Estimated by a model fitted to DFT

wurtzite GaN [P6₃mc, hexagonal], Cd_Ga–Zr_Ga by ML-predicted HSE06 (remark: shallow levels aren't counted) => trap level Et − Ev (0/+) 0.07 eV
baddeleyite (ZrO₂), Mo_Zr–V_Zr by ML-HSE06 (remark: shallow levels aren't counted) => trap level Et − Ev (3-/2-) 3.7 eV
h-BN [P6₃/mmc, hexagonal], S_N–Feᵢ by surrogate HSE06 (remark: shallow levels aren't counted) => trap level Et − Ev (0/+) 3.91 eV
zinc blende SiGe [F4̄3m, cubic], O_Si–S_Ge, alloy in an ordered configuration by surrogate HSE06 (remark: shallow levels aren't counted) => trap level Et − Ev (-/0) 1.04 eV
N2 O1 Si2 [Cmc2₁, orthorhombic], Ga_O–Se_O by ML-HSE06 (remark: shallow levels aren't counted) => trap level Et − Ev (2+/3+) 0.74 eV
zinc blende AlAs [F4̄3m, cubic], V_As–Hᵢ by ML-estimated HSE06 (remark: shallow levels aren't counted) => trap level Et − Ev (-/0) 1.75 eV
alpha-Al2O3 [R-3c], vacancy of Al next to interstitial Fe by ML-HSE06 (remark: shallow levels aren't counted) => trap level Et − Ev (0/+) 1.82 eV
wurtzite AlN [P6₃mc, hexagonal], Cd_Al–Si_N by surrogate HSE06 (remark: shallow levels aren't counted) => trap level Et − Ev (2+/3+) 0.98 eV
β-Si₃N₄, Ge_Si–Kᵢ by estimated HSE06 (remark: shallow levels aren't counted) => trap level Et − Ev (3-/-) 5.77 eV
ferroelectric orthorhombic HfO₂, F_O–In_Hf by estimated HSE06 (remark: shallow levels aren't counted) => trap level Et − Ev (2-/0) 5.4 eV
C [Fd-3m], Lu on C's site next to Si on C's site by ML-estimated HSE06 (remark: shallow levels aren't counted) => trap level Et − Ev (-/0) 3.91 eV
4H-SiC, As_C–Ta_Si by estimated HSE06 (remark: shallow levels aren't counted) => trap level Et − Ev (+/2+) 1.65 eV
alpha-quartz SiO₂, Zr_Si–Cᵢ by ML-predicted HSE06 (remark: shallow levels aren't counted) => trap level Et − Ev (-/0) 5.23 eV
cubic CeO₂, Ga_Ce–Zr_Ce by estimated HSE06 (remark: shallow levels aren't counted) => trap level Et − Ev (-/0) 0.9 eV
hexagonal La2O3 [P-3m1], C on La's site next to Sc on La's site by ML-HSE06 (remark: shallow levels aren't counted) => trap level Et − Ev (5-/3-) 4.38 eV
bixbyite In2O3 [Ia-3], Ti on In's site next to interstitial N by ML-predicted HSE06 (remark: shallow levels aren't counted) => trap level Et − Ev (+/2+) 1.59 eV